Machine-learning estimates for real and hypothetical materials (not calculations):

Within ML-r2SCAN+rVV10, Ca16SbAs7S4 [P-1] is found to have a m<sub>e</sub>* of 0.71 mₑ.

Within ML-r2SCAN+rVV10, the barium yttrium erbium selenide Ba<sub>2</sub>YErSe<sub>5</sub> [Cmc2<sub>1</sub>] is found to have a m<sub>e</sub>* of 0.47 mₑ.